Calculated results with some random noise added

According to approximate HSE06, vacancy-assisted O on N sites (with V_N) with charge +2 in GaN (wurtzite) (remark: The guest and the vacancy have formal charges of one sign, so they may repel, and be kept together only by the definition) has a migration enthalpy (within the (0 0 1) plane) of 3.85 eV.
According to approximate HSE, vanadium (V, which isn't a vacancy) on Si's site next to interstitial C in 4H-SiC (space group P63mc) has a binding energy (positive if they attract) (vanadium_Si(-1) + C_i(0) → vanadium_Si–C_i(-1)) of 1.94 eV.
At the approximate HSE06 level, N on O's site next to interstitial Cu in α-Al2O3 shows a +1/0 thermodynamic level below the CBM of 3.94 eV.
According to approximate HSE06, substitutional Y on the Hf sublattice beside Sr at a Hf site in HfO2 (space group Pca21) has a binding energy (positive if they attract) (Fermi level at the conduction band's bottom) of -0.43 eV.